Approximate values: calculated results with some random noise added.

In approximate r²SCAN+rVV10, the work of separation associated with Pd3Te2 (010) on top of FePt (001) is 3.34 J/m².
Within the approximate r²SCAN+rVV10 with HSE06 band edges approximation, the valence offset (film less substrate) for Pmna PdP2O6(010) on F-43m InAs(110) takes the value about -1.93 eV.
Question: For the Ti_Si–Ge_Si complex in 4H-SiC, what is the binding energy (positive if they attract) (Fermi level at mid-gap) in approximate hybrid DFT (HSE06)? Answer: about 0.63 eV.
For a (20-21) grain boundary in Ru with O at interstitial site 1, C at interstitial site 3 and substitutional F at the expanded site, we find the approximate r²SCAN (Ansatz, relaxing) segregation energy per defect to be -1.87 eV.
As for oxygen occupying the arsenic site at the boundary between the AlAs layer and the underlying GaAs(001) (1.56·10¹⁴ at./cm²) (remark: a nearly equal site gives another shift), the partition energy (inside AlAs less inside GaAs) with approximate hybrid DFT (HSE06) comes out at -1.1 eV.
This section concerns Ni migration by the vacancy mechanism in ZnS (F-43m, zinc-blende, on Zn's site, paired with a vacancy of Zn, charge -2, unpaired electrons: 2), whose top of the highest hop in which the guest moves in approximate hybrid DFT (HSE06) is about 0.78 eV.
For a BiOCl/PtSe2 van der Waals heterostructure, approximate r²SCAN+rVV10 with HSE06 band edges gives the electron barrier from the lower sheet into the upper as about -0.4 eV.
Going by approximate DFT (r2SCAN), the binding energy (positive if they attract) (Al_Si(0) + C_Si(+1) → Al_Si–C_Si(+1)) for Al on Si's site next to C on Si's site in beta-Si3N4 (P63/m) (remark: the host may rearrange around Al_Si–C_Si(+1)) should be 0.71 eV.
We report the approximate r²SCAN+rVV10 work of separation for Ti3InN (100) on top of Fe (100) as 5.4 J/m².
For PtS2 (0001) on top of InSe (0001) [P-6m2], the approximate r²SCAN+rVV10 with HSE06 band edges conduction offset (film less substrate) is about -0.04 eV.
The value we adopt for the approximate r²SCAN (VASP, relaxed, force limit: 0.01, spin orbit: False) shift of the electron barrier of a-Mo0.33Si0.67/Si (contact sample 3, dopant: Sn_Si, plane 5, site 1, NN: 4 Si) is -0.15 eV.
Modelling the Sc_Hf–F_O complex in ferroelectric orthorhombic HfO2 with approximate hybrid DFT (HSE06), one finds that the metastable transition level below conduction band (0/-1) is about 0.6 eV.
The approximate r²SCAN (Ansatz, on VASP's structure) data give the segregation energy from the bulk for S for Ge in the film (site 7, with 4 Ti and 1 Ge as neighbours) at a contact of amorphous Ti0.50Ge0.50 on Ge, sample 2 as about -3.36 eV.
Entry for interstitial Cu diffusion in GeO2 (P4_2/mnm, rutile, 2+ charge state, unpaired electrons: 1): approximate DFT (r2SCAN) upper bound on the migration barrier (in all three dimensions) = about 2.2 eV.
